# Approximate values from a learned model for possibly hypothetical materials

Formula, Space group, Method, Estimated Eg [eV]
monoclinic CaCu₃TeSe₃, P2₁/c, ML-r²SCAN, 0.00
triclinic Mn₇Al₁₄O₂₃, P1, ML-r2SCAN+U+rVV10, 0.64